Estimates from a network trained on simulations for possibly hypothetical materials (not calculations)

Calculations on LiGaSi2O6 in P21/c with ML-hybrid DFT (HSE06) yield an electronic permittivity of 2.83.

Calculations on Ag2AlBO4 in P21/c with ML-hybrid DFT (HSE06) yield an electronic permittivity of 3.82.

With ML-r²SCAN+U and HSE06, we obtain for Mg₂As₂O₇ in P2₁/c an electronic permittivity of 2.87.

With ML-r²SCAN and r²SCAN+rVV10, we obtain for NaSbO₃ in R3̄ an electronic permittivity of 3.09.

With ML-hybrid DFT (HSE06), we obtain for YTi₃O₆ in Ia3̄ an electronic permittivity of 4.85.

With ML-DFT (r2SCAN), we obtain for RaPaTaO6 in P312 an electronic permittivity by r2SCAN of 3.73.

Calculations on LiAlSi3O8 in P-1 with ML-DFT (r2SCAN) yield an electronic permittivity of 2.32.

Calculations on BiVSbO₆ in C2/c with ML-hybrid DFT (HSE06) yield an electronic permittivity of 5.25.

With ML-DFT (r2SCAN), we obtain for AgNbS₄ in P1 an electronic permittivity of 8.4.

Calculations on LiBiGe3Te5 in Cm with ML-DFT (r2SCAN) yield an electronic permittivity by r2SCAN of 27.4.

With ML-r²SCAN and r²SCAN+rVV10, we obtain for Zn₂P₂Se₆ in R3̄ an electronic permittivity of 7.78.

With ML-HSEsol, we obtain for Ge₂Hg₂TeS₃ in C2 an electronic permittivity of 9.1.

Calculations on Ag₃VSe₂Te₂ in Cmm2 with ML-hybrid DFT (HSE06) yield an electronic permittivity of 6.39.

Calculations on CaSiTeO₆ in Imm2 with ML-DFT (r2SCAN) yield an electronic permittivity by r2SCAN of 3.25.

Calculations on Mg₂SiSe₄ in R3c with ML-r²SCAN and r²SCAN+rVV10 yield an electronic permittivity of 5.56.

Calculations on Y₂Ga₂SiGeO₁₀ in I4̄ with ML-hybrid DFT (HSE06) yield an electronic permittivity of 3.42.

With ML-r²SCAN+U and HSE06, we obtain for Mg₃Cr₂Si₃O₁₂ garnet an electronic permittivity of 3.26.

With ML-DFT (r2SCAN), we obtain for InGe2Se in P-1 an electronic permittivity by r2SCAN of 12.9.

Calculations on Ca₂Ga₂SnO₆(OH)₂ in I4̄2m with ML-hybrid DFT (HSE06) yield an electronic permittivity of 3.04.

Calculations on Cs4Mg3F10 in Pccm with ML-DFT (r2SCAN) yield an electronic permittivity of 2.20.

Calculations on ErBr3 in R-3 with ML-hybrid DFT (HSE06) yield an electronic permittivity of 3.28.

Calculations on Zn₂B₂O₅ in P1̄ with ML-r²SCAN+U and HSE06 yield an electronic permittivity of 2.90.

Calculations on Zn₇Ca₅O₁₂ in P3̄m1 with ML-DFT (r2SCAN) yield an electronic permittivity by r2SCAN of 3.90.

Calculations on C₂H₆N₄O₄AsRb in Fdd2 with ML-r²SCAN and r²SCAN+rVV10 yield an electronic permittivity of 2.57.